A fitted model's guesses for real and hypothetical materials (not calculations).

With ML-r²SCAN, we obtain for monoclinic Sc2Pd3Zn2 [C2/m] (remark: probably metallic, and in good metals electrons carry most of the heat) a κph,min of 0.755 W m-1 K-1.
Calculations on hexagonal Ga3Mg3Ir2Zn [P-62m] with ML-r²SCAN (remark: probably metallic, and in good metals electrons carry most of the heat) yield a κph,min of 0.811 W m-1 K-1.
With ML-r²SCAN+rVV10, we obtain for orthorhombic Rb2LiBiB4As4P2 [Cmce] a κph,min of 0.553 W m-1 K-1.
With ML-r²SCAN, we obtain for Y5Sc2Nb5Se12 [C2/m] (remark: probably metallic, and in good metals electrons carry most of the heat) a κph,min of 0.765 W m-1 K-1.